A fitted model's guesses for materials that may not exist (not simulated directly)

With ML-r²SCAN, we obtain for Zn2HfO4 [Cc] a bulk modulus B of 152 GPa.

Calculations on Eu2Zn2AgSn2Au [Cmcm] with ML-r²SCAN yield a bulk modulus B of 62 GPa.

With ML-r2SCAN+rVV10, we obtain for Sr3SnTe5 [Im-3m] a bulk modulus B of 33.1 GPa.

Calculations on Ni4Zn2N [Cmmm] with ML-r²SCAN yield a bulk modulus B of 187 GPa.

With ML-r²SCAN, we obtain for Ca2ScPt7As3 [I-4m2] a bulk modulus B of 146 GPa.

Calculations on Nd2Ge2O7 (neodymium pyrogermanate) [P4_12_12] with ML-r²SCAN yield a bulk modulus B of 127 GPa.

With ML-r²SCAN, we obtain for Pr2ZrSe5 [Pnma] a bulk modulus B of 71 GPa.

With ML-r²SCAN, we obtain for Co6N [P-31c] a bulk modulus B of 220 GPa.

Calculations on Tb5Cu5O13 [P2/m] with ML-r²SCAN yield a bulk modulus B of 148 GPa.

Calculations on Ca2La2Cu [P-3m1] with ML-r²SCAN yield a bulk modulus B of 22.3 GPa.

With ML-r²SCAN, we obtain for Mg9In4Ge2SbPt [C2] a bulk modulus B of 54 GPa.

With ML-r²SCAN, we obtain for YVAl2 [I4/mmm] a bulk modulus B of 80 GPa.

Calculations on Pd2PbBi [Cm] with ML-r²SCAN yield a bulk modulus B of 82 GPa.

With ML-r²SCAN, we obtain for WPt6Ag [P4/mmm] a bulk modulus B of 252 GPa.

Calculations on MgMoRh6 [P4/mmm] with ML-r²SCAN yield a bulk modulus B of 238 GPa.

Calculations on Ir18SiSb17 [P-62m] with ML-r²SCAN yield a bulk modulus B of 180 GPa.

Calculations on Rb10MnGa9O20(OH)4 [P1] with ML-r2SCAN+rVV10 yield a bulk modulus B of 41.8 GPa.

With ML-r²SCAN, we obtain for PdSiSe3 [C2/m] a bulk modulus B of 18.7 GPa.

Calculations on SrScAuPt2 [I-4m2] with ML-r²SCAN yield a bulk modulus B of 101 GPa.

With ML-r2SCAN+rVV10, we obtain for Au26AgBi9 [P6_3/mcm] a bulk modulus B of 110 GPa.

Calculations on Mg7Cu2Ga2 [C2/m] with ML-r²SCAN yield a bulk modulus B of 56 GPa.

Calculations on Ru3In4Si4 [Immm] with ML-r²SCAN yield a bulk modulus B of 128 GPa.

Calculations on V2CTe2 [R-3m] with ML-r²SCAN yield a bulk modulus B of 42.5 GPa.

With ML-r²SCAN, we obtain for Rb3RhCl6 [R3m] a bulk modulus B of 14.7 GPa.